formula; symmetry; functional; electrical resistivity at 300 K [uOhm cm]
Ag4 Mg5 Ni1; P-31m; ML-GGA-PBEsol; 5
Mn1 Ru2 Ti1; P4/mmm; ML-r2SCAN meta-GGA; 15